| Crystal | Space group | Functional | Vibrational free energy at 50 K [meV atom⁻¹] |
|---|---|---|---|
| CdPtGeO6 | P-31c | ML-r²SCAN | 69.6 |